Estimated by a model fitted to DFT

ML-HSE06 predicts that Cl on N's site next to Nb on Ga's site in α-GaN has a binding energy in the neutral charge state of 0.63 eV.
ML-predicted HSE06 gives the Sc_Zr-V_Zr pair in monoclinic ZrO2 (remark: shallow levels aren't counted) a -1/-2 level, VBM-referenced of 2.14 eV.
surrogate HSE06 predicts that C on O's site next to Mg on Sn's site in rutile SnO2 has an energy gain upon C_O(+4) + Mg_Sn(-2) → C_O–Mg_Sn(+2) of 4.53 eV.
estimated HSE06 predicts that the nearest-neighbour configuration of a vacancy left by a missing Si atom and an interstitial Fe atom in diamond cubic Si (Fd-3m) has a binding energy (Fermi level at the conduction band's bottom) of 1.92 eV.
ML-predicted HSE06 gives interstitial Cr next to interstitial Li in rhombohedral LaAlO3 a charge-neutral pair binding energy of 0.71 eV.
estimated HSE06 predicts that a vacancy on the Si site beside a Ba_C substitution in 4H-SiC has a binding energy at E_F = the conduction band's bottom of 3.02 eV.
ML-estimated r2SCAN predicts that the Y_B–V_B complex [+3] in BAs (F-43m) (zinc-blende) has a migration barrier of 3.9 eV.
ML-predicted HSE06 predicts that Hf atom at an interstitial site in charge state +4 in wurtzite BeO has a migration barrier of 3.02 eV.
ML-HSE06 predicts that the Ta-on-Zn substitution immediately neighbouring Cr at an interstitial site in zinc-blende ZnS (F-43m) has a binding energy for all-neutral constituents of 0.89 eV.
ML-predicted HSE06 predicts that K in place of one Si atom next to P on the Si site in β-Si3N4 (remark: shallow levels aren't counted) has a +2/+1 ionization level above the VBM of 0.33 eV.
ML-predicted HSE06 predicts that Ga in place of one Sc atom next to Na replacing a Sc atom in cubic Sc2O3 (Ia-3) (remark: shallow levels aren't counted) has a ε(-1/-2) − E_V of 1.3 eV.
ML-estimated HSE06 gives a Fe_Si substitution beside beryllium substituting for silicon in α-quartz SiO2 (P3221) (remark: shallow levels aren't counted) a transition level for -1/-2 relative to the VBM of 3.34 eV.